# Output of a DFT surrogate for possibly hypothetical materials (not calculations)

compound & symmetry & case & theory & directionally averaged tensile surface stress [N/m] \\
\hline
GaCo₃Y₂O₈ & P-1 & (10-1) surface & ML-r²SCAN & 1.31 \\
erbium digermanate & C2/m & (010) surface & ML-r²SCAN & 0.46 \\